Estimated by a model fitted to DFT

ML-r2SCAN predicts that Fe migration by the interstitial mechanism in InGaAs2 (space group P-4m2) (ordered zinc-blende, charge +3) has a migration barrier of 0.78 eV.
ML-predicted r2SCAN gives $\mathrm{Cu_{i}}$ migration in diamond-cubic carbon (q=-1) a migration barrier of 4.45 eV.